Rough figures, taken from calculations and perturbed at random

wurtzite zinc monoxide, Li_i-Na_Zn pair by approximate DFT-HSE06 (remark: a level of Na_Zn may be missing) => association energy for EF = Ev + Eg/2 (positive means attraction) 0.67 eV
zinc-blende gallium monoarsenide (space group F-43m), C_As-B_Ga pair by approximate DFT-HSE06 => association energy for neutral defects (positive means attraction) -0.53 eV